orthorhombic KNb<sub>12</sub>O<sub>33</sub>Ta (Amm2, no. 38) was studied in ML-HSE06, where its predicted E<sub>g</sub> equals 3.05 eV.
Within ML-r2SCAN, the orthorhombic IMgNZn (011) surface (Pnma, no. 62) is found to have an ionization potential (IP) of 5.33 eV.
the interface between Zn (0001) and MgTiO<sub>3</sub> (0001) (ilmenite structure) was studied in ML-r²SCAN+rVV10 with HSE06 band edges, where its n-type barrier height equals 1.73 eV.
Within ML-r²SCAN with HSE06 band edges, a substitutional F impurity at the O site (F<sub>O</sub>) in rhombohedral Ba<sub>6</sub>Nb<sub>4</sub>O<sub>18</sub>Sn (R-3m, no. 166) (at the allowed chemical potentials that minimize its formation energy) (remark: further charges may be stable) is found to have a formation energy for E<sub>F</sub> in the middle of the band gap of -0.31 eV.
a-In–Zn–Ge–Sn–O (20.3 at.% In, 16.5 at.% Zn, 3 at.% Ge, 2.5 at.% Sn and 57.8 at.% O) was studied in ML-r2SCAN (remark: a learned potential made the glass), where its static dielectric constant ε<sub>0</sub> equals 14.6.
A dilute Ag impurity in cubic Fe (iron) (I-43m, no. 217) was studied in ML-r2SCAN, where its E<sub>sol</sub> relative to the pure solute element equals 1.76 eV.
Within ML-HSE06, a-GaAsSeS (atomic ratio Ga:As:Se:S = 13:26:16:45) (remark: a learned potential made the glass) is found to have a predicted gap without tail states of 2.27 eV.
TiAl<sub>3</sub> (001)/Ir<sub>4</sub>Si<sub>5</sub> (001) was studied in ML-r²SCAN+rVV10 (remark: this method failed a lab check), where its work of separation (WoS) equals 3.60 J m⁻².
Within ML-HSE06 + SOC, In0.25Ga0.75As0.625Sb0.375/In0.0625Ga0.9375As0.125Sb0.875 on GaAs(001) (remark: this method failed a lab check) is found to have an E<sub>c</sub>(In<sub>0.0625</sub>Ga<sub>0.9375</sub>As<sub>0.125</sub>Sb<sub>0.875</sub>) - E<sub>c</sub>(In<sub>0.25</sub>Ga<sub>0.75</sub>As<sub>0.625</sub>Sb<sub>0.375</sub>) of 0.20 eV.
Within ML-r²SCAN and HSE06, Mg2CuHf2O7 (P-421m) is found to have a static ε<sub>r</sub> of 20.3.
monoclinic Ag<sub>2</sub>S<sub>6</sub>Sb<sub>3</sub> (C2/m, no. 12) was studied in ML-r2SCAN, where its formation energy equals -0.20 eV/atom.
Within ML-r²SCAN+rVV10 with HSE06 band edges, an YAg (111) contact to Bi<sub>2</sub>GeO<sub>5</sub> (110) (remark: this method failed a lab check) is found to have an n-type barrier height of 0.28 eV.
Au<sub>5</sub>Sn on top of BeTe (001) was studied in ML-r2SCAN, where its energy per unit interface area equals 0.35 J m⁻².
Sc2NiGe3W9C (Cm) was studied in ML-r2SCAN, where its B<sub>0</sub> equals 231 GPa.
Within an ML model of the study of a defect (r²SCAN+rVV10, against HSE06's band edges), a substitutional S impurity at the Se site (S<sub>Se</sub>) in rhombohedral SeTeZn<sub>2</sub> (R3m, no. 160) (remark: further charges may be stable) is found to have a defect formation energy (DFE) with E<sub>F</sub> at the center of the band gap, under defect-favoring growth conditions of 0.20 eV.
Within ML-r2SCAN, NdFeC₂ (C2/m) is found to have an unscreened plasma frequency of 1.30 eV.